Surrogate-model predictions

Vacancy-mediated S diffusion on the Co sublattice in hcp cobalt was studied in ML-predicted r2SCAN, where its migration barrier equals 0.79 eV. The complex formed by a substitutional K impurity and a substitutional As impurity in diamond (carbon) was studied in ML-estimated HSE06, where its pair binding energy (As_C[1+] + K_C[1-] → (As_C-K_C)[0], isolated defects minus complex) equals 3.33 eV. Within ML-HSE06, Y on Si's site next to interstitial Cu in alpha-quartz SiO2 [P3221] is found to have a pair binding energy (Y_Si[1-] + Cu_i[1+] → (Y_Si-Cu_i)[0], isolated defects minus complex) of 1.65 eV. The complex formed by a Li atom occupying an Al lattice site and a C atom occupying an O lattice site in sapphire (aluminum oxide) was studied in estimated HSE06, where its pair binding energy (C_O[4+] + Li_Al[2-] → (C_O-Li_Al)[2+], isolated defects minus complex) equals 4.55 eV. Within ML-estimated HSE06, Ge migration by the interstitial mechanism in CdTe [F-43m] (zinc-blende, charge 0) is found to have a migration barrier of 0.54 eV. The complex formed by a F atom occupying a Si lattice site and a Co atom occupying a C lattice site in 4H-silicon carbide was studied in surrogate HSE06 (remark: shallow levels aren't counted), where its (1+/0) donor level above the valence band equals 1.27 eV. Within surrogate HSE06, diffusion of interstitial Ti in aluminum nitride (AlN) (net charge +4) is found to have a migration barrier of 2.13 eV. Within ML-r2SCAN, Mn migration by the interstitial mechanism in GeO2 [P42/mnm] (rutile, charge 0) is found to have a migration barrier of 0.37 eV. Within ML-predicted HSE06, the complex formed by a La atom occupying a Zr lattice site and an In atom occupying a Hf lattice site in HZO (HfZrO4) [Pc, No. 7] (an ordered alloy) is found to have a pair binding energy (Fermi level at the host's own trapped hole's level, isolated defects minus complex) of 0.78 eV. B on Ga's site next to Hf on Ga's site in zinc-blende GaAs [F-43m] was studied in ML-estimated HSE06, where its pair binding energy (n-type limit, EF = Ec, isolated defects minus complex) equals 0.03 eV. Within surrogate HSE06, S migration by the interstitial mechanism in LiTaO3 [R3c] (rhombohedral, charge 0) is found to have a migration barrier of 0.78 eV. Within ML-HSE06, Sn on La's site next to Sr on La's site in hexagonal La2O3 [P-3m1] is found to have a pair binding energy (Sn_La[1+] + Sr_La[0] → (Sn_La-Sr_La)[1+], isolated defects minus complex) of 0.4 eV.